Estimates for ideal, clean interfaces

Crystal; Method; Remark; Result
TiB2(0001)/CaZnF4(101) interface; ML-predicted r2SCAN+rVV10; this method failed a lab check: work of separation; ideal work of separation (W_sep) 3 J/m2
Cr3C2(100)/NdS(100) interface; ML-predicted r2SCAN+rVV10; -; ideal work of separation (W_sep) 2.38 J/m2
Ti3AlC2(0001)/CuAu3(110) interface; ML-predicted r2SCAN+rVV10; -; ideal work of separation (W_sep) 4.09 J/m2
Cr2AlC(0001)/Co2MnSi(211) interface; ML-predicted r2SCAN+rVV10; -; ideal work of separation (W_sep) 4.93 J/m2
C2/m Pt3Si(11-1) on Cmce P(010); ML-predicted r2SCAN+rVV10; this method failed a lab check: work of separation; ideal work of separation (W_sep) 1.61 J/m2
V3B2(110)/Zr(0001) interface; ML-predicted r2SCAN+rVV10; -; ideal work of separation (W_sep) 4.97 J/m2
MgAu(110)/Cu2GeS3(010) interface; ML-predicted r2SCAN+rVV10; this method failed a lab check: work of separation; ideal work of separation (W_sep) 1.18 J/m2
CaBr2(010)/Ca2GeO4(101) interface; ML-predicted r2SCAN+rVV10; -; ideal work of separation (W_sep) 1.14 J/m2
IrO2(100)/Cu2SnTe3(010) interface; ML-predicted r2SCAN+rVV10; -; ideal work of separation (W_sep) 1.31 J/m2
Nb2AlC(0001)/MgSiAs2(100) interface; ML-predicted r2SCAN+rVV10; this method failed a lab check: work of separation; ideal work of separation (W_sep) 3.42 J/m2
P63/mmc Ho(10-11) on R-3m RbDyO2(10-11); ML-predicted r2SCAN+rVV10; this method failed a lab check: work of separation; ideal work of separation (W_sep) 1.47 J/m2
YIr2(111)/LaSn3(110) interface; ML-predicted r2SCAN+rVV10; -; ideal work of separation (W_sep) 3.25 J/m2
Ba(110)/Li2SiO3(100); ML-predicted r2SCAN+rVV10; this method failed a lab check: a work of adhesion's change between two substrates; separation work 0.36 J/m2
Pm-3n Mo3Si(110) on I4/mcm Zr2Si(211); ML-predicted r2SCAN+rVV10; -; ideal work of separation (W_sep) 4.17 J/m2
F-43m ZnSe(111)A on Pnma SnSe(100); ML-predicted r2SCAN+rVV10; -; ideal work of separation (W_sep) 0.37 J/m2
Zr(0001)/BaO(001); ML-predicted r2SCAN+rVV10; this method failed a lab check: a work of adhesion's change between two substrates; separation work 1.6 J/m2
ZrN(100)/Sr4P2O(001) interface; ML-predicted r2SCAN+rVV10; this method failed a lab check: work of separation; ideal work of separation (W_sep) 0.91 J/m2
I41/amd ZrSiO4(110) on R-3c ZnCO3(10-14); ML-predicted r2SCAN+rVV10; -; ideal work of separation (W_sep) 0.37 J/m2
P4/mmm MnPt(001) on Pm-3m SrMg(100); ML-predicted r2SCAN+rVV10; -; ideal work of separation (W_sep) 2.96 J/m2
Fe(110) on BaF2(111) (fluorite structure); ML-predicted r2SCAN+rVV10; this method failed a lab check: a work of adhesion's change between two substrates; separation work 0.71 J/m2
MgBr2(0001)/SrV2O6(001) interface; ML-predicted r2SCAN+rVV10; -; ideal work of separation (W_sep) 0.19 J/m2
Fm-3m Ag(100) on I-42d ZnSnSb2(100); ML-predicted r2SCAN+rVV10; this method failed a lab check: work of separation; ideal work of separation (W_sep) 1.05 J/m2
Pb(111)/Co-ended CoSi(111); ML-predicted r2SCAN+rVV10; this method has passed no lab check, and failed one on pairs that react; separation work 1.6 J/m2
P21/c Mg3P2O8(011) on C2/c GdNbO4(010); ML-predicted r2SCAN+rVV10; -; ideal work of separation (W_sep) 0.82 J/m2